# Values estimated by a neural network for possibly hypothetical materials (not simulated directly)

crystal, space group, method, single-crystal elastic constant C44 [GPa]
CrAu7Bi, C2/m, ML-DFT-r2SCAN, 23.4